compound  symmetry  system  functional  remark  result
Ag2GaBO4  P-3m1  neutral Ga vacancy, Ga-rich  ML-r2SCAN  -  ΔEf 7.97 eV
1L GaS contacted by NiSi2 (111)  -  -  ML-r2SCAN+rVV10 with HSE06 band edges  this method failed a lab check  electron barrier height 0.97 eV
largely disordered Ta3Sn on amorphous HfSiO4, with 2 O/nm² at the interface  -  -  ML-r2SCAN  a learned potential made the glass  work of adhesion Wad for rigid separation 1.75 J/m2
GdRb2S4Y (20-25)  R-3m, #166  -  ML-r2SCAN  -  ionization potential 4.54 eV
Be2Cd2SeTe3  Pmn21, #31  -  ML-r2SCAN  -  bulk modulus K 51.8 GPa
CrLi4O6V  C2, #5  -  ML-r2SCAN+U  -  bulk modulus K 120 GPa
Ni6Ir8In  P-3  -  ML-r2SCAN  -  formation energy from the elements 0.02 eV per atom
non-crystalline Nb0.52Hf0.48O2.26  -  -  ML-r2SCAN with HSE06's shift  a learned potential made the glass; this method failed a lab check  predicted Tauc band gap 4.29 eV
CoMgPt2  R-3m, #166  -  ML-r2SCAN  -  plasma frequency 5.51 eV
P63/mmc Ti2AlN(0001) on I4/mmm Ba2ZrO4(110)  -  -  ML-r2SCAN+rVV10 with HSE06 band edges  this method failed a lab check  electron barrier height 0.36 eV
K3CdB5O10  Cm  -  ML-r2SCAN  -  ε_elec from r2SCAN 2.44
AgF6Tl3  C2/m, #12  -  ML-r2SCAN  -  me* 1.18 m₀
HfLa  Cmcm, #63  -  ML-r2SCAN  -  predicted band-gap energy 0.00 eV
BGaNi (201)  P4/mbm, #127  -  ML-RPBE  -  energy of hydrogen adsorption with the revised Perdew–Burke–Ernzerhof (RPBE) functional -0.22 eV
Cu3Ir2Y3  Cmcm, #63  -  ML-r2SCAN  -  plasma frequency 2.87 eV
PSSc2  R-3m, #166  -  ML-r2SCAN, quasi-harmonic to first order  -  r2SCAN-calculated average linear thermal expansivity at room temperature 10.6 ppm/K
Al2I2Li6Na4O12Se3  C2/c, #15  -  ML-r2SCAN  -  static dielectric constant ε0 7.4
Br12IrRb4Sb  P-6m2, #187  -  ML-r2SCAN+rVV10  -  predicted band-gap energy 0.10 eV
non-crystalline Ga0.75Si0.25OxNy (N/(N+O) = 0.56)  -  -  ML-r2SCAN  a learned potential made the glass  total dielectric constant (electronic + ionic) 11.5
Ag2CdO4  I41/a, #88  -  ML-HSE06  -  predicted band-gap energy 2.19 eV
RbBiNb4O12  R3  -  ML-r2SCAN  -  predicted band-gap energy 3.27 eV
Fm-3m CrN(100) on Pmn21 TaIrTe4(001)  -  -  ML-r2SCAN+rVV10  this method failed a lab check  ideal work of separation (W_sep) 0.65 J/m2
Mg3N4SiSr  I41/a, #88  Li_Sr defect  ML-r2SCAN with HSE06 band edges  further charges may be stable  (0/−1) acceptor level above the valence band 0.60 eV
1L MoTe2 contacted by Sn (100)  -  -  ML-r2SCAN+rVV10  -  work of adhesion W_adh for rigid separation 0.42 J/m2
Pt2Ge on c-BN(110)  -  -  ML-r2SCAN  -  interfacial energy 3.67 J/m2
SrCaLa8Si6O26  P3  -  ML-r2SCAN  -  ε_elec from r2SCAN 3.60
Sr9Sn3N2  P-3m1  -  ML-r2SCAN  -  plasma frequency 1.80 eV
amorphous Sb93Si7 oxide  -  -  ML-r2SCAN  a learned potential made the glass  total dielectric constant (electronic + ionic) 14.4
Gd2BiO2 (001) contact on MgO (100)  -  -  ML-r2SCAN+rVV10 with HSE06 band edges  this method failed a lab check; 4f levels left out  electron barrier height 3.88 eV
Ca2O4Re  I4/mmm, #139  300 K  ML-r2SCAN  -  lattice thermal conductivity κl in the absence of isotopic disorder 4.6 W/(m K)
gadolinium oxytelluride (Gd2O2Te)  P-3m1, #164  -  ML-r2SCAN  -  mh* 0.61 m₀
Ge2Li13 (01-1)  P-1, #2  -  ML-r2SCAN  -  WF 2.93 eV